# Predictions of a model fitted to DFT for materials that may not exist (not simulated directly)

| Formula | Method | Remark | EWF [eV] |
|---|---|---|---|
| Os3Mg on amorphous SiO2 | ML-r²SCAN | a learned potential made the glass; this method failed a lab check | 3.47 |
| Ca3Rh on amorphous HfO2 | ML-r²SCAN | a learned potential made the glass; this method failed a lab check | 3.26 |
| Mg3Sc on amorphous ZrO2 | ML-r²SCAN | a learned potential made the glass; this method failed a lab check | 3.54 |
| Y/a-ZrO2, with 7 interfacial O atoms per nm² | ML-r²SCAN | a learned potential made the glass; this method failed a lab check | 3.51 |
| Fe3Ca on amorphous ZrO2 | ML-r²SCAN | a learned potential made the glass; this method failed a lab check | 3.55 |
| NiSb/a-Al2O3 | ML-r²SCAN | a learned potential made the glass; this method failed a lab check | 4.77 |
| Zr3Ni/a-HfO2, with 2 interfacial O atoms per nm² | ML-r²SCAN | a learned potential made the glass; this method failed a lab check | 3.55 |
| Tl/a-Al2O3 | ML-r²SCAN | a learned potential made the glass; this method failed a lab check | 3.74 |